Estimates from a network trained on simulations for known or invented materials (not first-principles results)

CuAl(10-1)/MgO(100) Schottky contact
functional: ML-r2SCAN+rVV10 with HSE06 band edges
remark: this method failed a lab check
φ_Bp: 4.0 eV

R-3m SrSn2As2(0001) on P42/nmc HfO2(101)
functional: ML-r2SCAN+rVV10 with HSE06 band edges
remark: this method failed a lab check
φ_Bp: 4.4 eV

TaC(100)/SrZnF4(001) Schottky contact
functional: ML-r2SCAN+rVV10 with HSE06 band edges
remark: this method failed a lab check
φ_Bp: 6.7 eV

TiSi(210)/Ca2Al2O5(110) Schottky contact
functional: ML-r2SCAN+rVV10 with HSE06 band edges
remark: this method failed a lab check
φ_Bp: 2.8 eV